Estimated by a model fitted to DFT

Q: What does ML-HSE06 give for the 1NN complex of an interstitial H atom with one Ge atom in place of a host Zn atom in zinc-blende ZnTe (remark: shallow levels aren't counted)?
A: The ε(+3/+1) above the valence band maximum is 0.11 eV.

Q: What does estimated hybrid DFT (HSE06) give for germanium at a substitutional site paired with an interstitial vanadium atom in diamond cubic silicon (remark: shallow levels aren't counted)?
A: The transition level above valence band (+1/0) is 1.01 eV.

Task: estimate the surrogate HSE06 result for a nearest-neighbor pair of a Sc_Al substitution and As in place of one N atom in wurtzite AlN (space group P63mc) (remark: shallow levels aren't counted).
Answer: energy of the +3/+2 transition above the valence band top 0.55 eV

Q: What does ML-estimated HSE06 give for the C_O-Zn_Zr complex in monoclinic ZrO2 (remark: shallow levels aren't counted)?
A: The transition level above valence band (0/-4) is 3.69 eV.

Q: What does ML-estimated HSE06 give for the 1NN complex of the K interstitial with O occupying one Ge site in germanium (remark: shallow levels aren't counted)?
A: The energy of the +1/0 transition above the valence band top is 0.39 eV.

Task: estimate the ML-estimated HSE06 result for the Sr_Ga-Mn_i pair in β-Ga2O3 (remark: shallow levels aren't counted).
Answer: ε(+1/0) referenced to the valence band edge 3.04 eV

Task: estimate the ML-predicted HSE06 result for a single Mn interstitial adjacent to the Co interstitial in zinc-blende InP (space group F-43m) (remark: shallow levels aren't counted).
Answer: transition level for +1/0 relative to the VBM 1.32 eV

Task: estimate the ML-predicted HSE06 result for the Br_Te-Cu_i complex in zinc-blende CdTe (space group F-43m) (remark: shallow levels aren't counted).
Answer: position of the +2/0 level above the VBM 1.4 eV

Task: estimate the ML-predicted HSE06 result for a single As atom replacing Ga immediately neighbouring the O_P substitutional defect in zinc-blende GaP (remark: shallow levels aren't counted).
Answer: +1/0 level, VBM-referenced 1.56 eV

Task: estimate the surrogate HSE06 result for Ag on Hf's site next to Y on Zr's site in HfZrO4 (space group Pc) (an ordered alloy) (remark: shallow levels aren't counted).
Answer: energy of the -1/-2 transition above the valence band top 1.18 eV

Q: What does ML-HSE06 give for a nearest-neighbor pair of a W_Hf substitution and substitutional Br on the O sublattice in monoclinic HfO2 (remark: shallow levels aren't counted)?
A: The thermodynamic charge transition level (0/-2) from the valence band is 5.02 eV.

Task: estimate the estimated HSE06 result for a complex of a gold atom occupying a carbon site and an extra, interstitial copper atom in 4H-SiC (remark: shallow levels aren't counted).
Answer: 0/-1 charge-state transition energy above the VBM 1.99 eV

Task: estimate the ML-HSE06 result for the 1NN complex of the Ba-on-Ga substitution with Fe at a site normally held by Ga in In0.5Ga0.5As, with In and Ga in alternate (001) planes (the real alloy is mostly random) (remark: shallow levels aren't counted).
Answer: ε(+1/0) referenced to the valence band edge 0.13 eV

Q: What does ML-HSE06 give for the As-on-N substitution and O at an interstitial site on neighbouring sites in wurtzite GaN (space group P63mc) (remark: shallow levels aren't counted)?
A: The ε(+3/+2) − E_V is 0.1 eV.

Q: What does estimated HSE06 give for the C_As substitutional defect paired with one P atom in place of a host Al atom at nearest-neighbour distance in zinc-blende AlAs (remark: shallow levels aren't counted)?
A: The 0/-1 level, VBM-referenced is 1.64 eV.

Q: What does estimated HSE06 give for a complex of Lu occupying one Zn site and the B-on-Zn substitution at nearest-neighbour separation in zinc-blende ZnSe (remark: shallow levels aren't counted)?
A: The transition level above valence band (+2/0) is 2.01 eV.

Q: What does surrogate HSE06 give for Mg on La's site next to a vacancy of O in A-type La2O3 (remark: shallow levels aren't counted)?
A: The ε(0/-1) above the valence band maximum is 4.47 eV.

Task: estimate the ML-predicted HSE06 result for a Zr_Ge substitution paired with a vacancy on the O site in rutile GeO2 (space group P42/mnm) (remark: shallow levels aren't counted).
Answer: transition level above valence band (+2/0) 2.63 eV

Q: What does surrogate HSE06 give for the nearest-neighbour configuration of the Si monovacancy and an extra Li atom between lattice sites in β-Si3N4 (space group P63/m) (remark: shallow levels aren't counted)?
A: The energy of the 0/-1 transition above the valence band top is 0.83 eV.

Task: estimate the ML-estimated HSE06 result for the first-neighbour pair formed by the Na interstitial and the N_C substitutional defect in C (space group Fd-3m) (remark: shallow levels aren't counted).
Answer: position of the +2/+1 level above the VBM 1.48 eV

Task: estimate the ML-predicted HSE06 result for P on O's site next to Sc on Si's site in sinoite (Si2N2O) (remark: shallow levels aren't counted).
Answer: +1/0 ionization level above the VBM 1.77 eV

Task: estimate the ML-estimated HSE06 result for the As_Y-Si_Y complex in C-type Y2O3 (remark: shallow levels aren't counted).
Answer: -3/-5 level, VBM-referenced 5.66 eV

Q: What does estimated HSE06 give for antimony in place of one silicon atom beside a carbon atom occupying a silicon site in zircon, ZrSiO4 (remark: shallow levels aren't counted)?
A: The transition level above valence band (+2/+1) is 0.56 eV.

Task: estimate the ML-predicted HSE06 result for the Be_Si-Mg_Si complex in HfSiO4 (space group I41/amd) (remark: shallow levels aren't counted).
Answer: (-3/-4) level measured from the valence band maximum 2.96 eV